ML-r2SCAN predicts that Al2CrTe4 (I-4) (at 300 K) has an isotopically pure lattice thermal conductivity of 3.3 W/(m K).
ML-r²SCAN+rVV10 predicts that TlYTe2 (R-3m) (at 300 K) has an isotopically pure lattice thermal conductivity of 1.34 W/(m K).
ML-r2SCAN gives monoclinic ordered Mg0.5Zn0.5Cl2 (P21/c) a mean lattice thermal conductivity with one isotope of each element at 300 K by the Boltzmann equation in r2SCAN of 0.93 W/(m K).
ML-r²SCAN+U gives orthorhombic NiTiO2(OH) (Cmc21) (absolute temperature 300 K) an isotopically pure lattice thermal conductivity of 11.5 W/(m K).